Predictions of a model fitted to DFT for known or invented materials

tetragonal Au8Pt [I4/mmm] was studied in ML-DFT-r2SCAN, where its D(E_F) equals 0.280 per eV per atom.
CdCrON [P4/mmm] was studied in ML-DFT-r2SCAN, where its C44 equals 57.9 GPa.
tetragonal Ba4ZrTi3O12 [I4mm] was studied in ML-DFT-r2SCAN, where its mean LO phonon frequency ω_LO equals 75.3 meV.
Within ML-DFT-r2SCAN, LaCoGa3 [I4mm] is found to have a speed of sound (transverse waves) of 2.51 km/s.